ML-DFT-PBEsol gives Pt5PdP in P4/mmm, no. 123 a ΔHf of -0.25 eV atom⁻¹.
ML-DFT-r2SCAN gives the cobalt–manganese anti-site defect pair in Co13Mn8Sb8 in R3m, no. 160 (charge: 0) a defect formation energy E_form of a closely spaced antisite pair of 0.21 eV.
ML-PBEsol+U, on the structure from r²SCAN+U gives NbTi2InO8 in Amm2, no. 38 an ion-clamped dielectric constant of 6.37.
ML-DFT-r2SCAN gives a Ga2Pt2Sm(011) slab in Fddd, no. 70 a WF of 3.71 eV.
ML-HSE06 + spin-orbit coupling predicts that the In0.5625Al0.125Ga0.3125P/In0.6875Al0.0625Ga0.25P heterojunction on GaAs(001) (remark: this method failed a lab check) has a conduction band offset (In0.6875Al0.0625Ga0.25P relative to In0.5625Al0.125Ga0.3125P) of -0.16 eV.
an ML model of a dielectric-dependent hybrid + spin-orbit coupling predicts that β-Al0.75In0.5Ga0.75O3/β-Al0.25In0.5Ga1.25O3 on β-Ga2O3(−201) (remark: this method failed a lab check) has a valence band offset (β-Al0.75In0.5Ga0.75O3 relative to β-Al0.25In0.5Ga1.25O3) of -0.09 eV.
ML-DFT-r2SCAN gives Ru2PdIr2HgCu10O14 in Cm, no. 8 a rigidity modulus of 31.8 GPa.
an ML model of a dielectric-dependent hybrid + spin-orbit coupling predicts that the BaSnO3/PbHf0.75Ti0.25O3 heterojunction on Ca0.5Pb0.5HfO3(001) (remark: this method failed a lab check) has a valence band offset (BaSnO3 relative to PbHf0.75Ti0.25O3) of -1.50 eV.
ML-r²SCAN+rVV10 predicts that amorphous ZrScON (34.6 at.% Zr, 4.3 at.% Sc, 32.4 at.% O and 28.7 at.% N) (remark: a learned potential made the glass) has a dens. of 5.42 g/cm3.
ML-r²SCAN+D4 gives AlCuSrSe3 in P-1, no. 2 an average LTC at 300 K excluding isotope scattering, from r2SCAN Boltzmann transport calculations of 1.21 W m-1 K-1.
ML-r²SCAN+rVV10 predicts that a Re (0001) coating on BaO-ended BaZrO3 (001) (remark: this method failed a lab check) has an ideal work of separation (W_sep) of 0.86 J m-2.
ML-DFT-r2SCAN predicts that VTi2ScC4 in P63/mmc, no. 194 has a bulk modulus K of 241 GPa.